Estimated by a model fitted to DFT

1. wurtzite ZnO, extra, interstitial K atom beside a Ca_Zn substitution: estimated HSE06 complex binding energy for total charge +1 0.08 eV
2. β-Ga2O3, nearest-neighbor pair of Zr on the Ga site and C at a Ga site: ML-estimated HSE06 binding energy in the neutral charge state 0.48 eV
3. ZnS [F-43m], +2 state of the Zr interstitial, zinc-blende: estimated r2SCAN hopping barrier for long-range diffusion 1.3 eV
4. ceria (CeO2), nearest-neighbour pair of Al at a site normally held by Ce and one In atom in place of a host Ce atom: ML-predicted HSE06 (remark: shallow levels aren't counted) E(0/-2) − E_VBM 1.23 eV
5. zinc-blende ZnSe, Ru on interstitial sites in the 0 charge state: surrogate r2SCAN hopping barrier for long-range diffusion 0.84 eV
6. β-Si3N4, complex of an extra O atom between lattice sites and the Te_N substitutional defect at nearest-neighbour separation: ML-estimated HSE06 (remark: shallow levels aren't counted) +2/+1 ionization level above the VBM 0.52 eV
7. InGaZnO4 [P2/m], substitutional Re on the Zn sublattice paired with a vacancy on the Ga site, an ordered alloy: estimated HSE06 (remark: shallow levels aren't counted) transition level for 0/-1 relative to the VBM 2.62 eV
8. rock-salt MgO, Ti on Mg's site next to interstitial Cl: ML-HSE06 binding energy associated with Ti_Mg(+2) + Cl_i(+1) → Ti_Mg–Cl_i(+3) -0.75 eV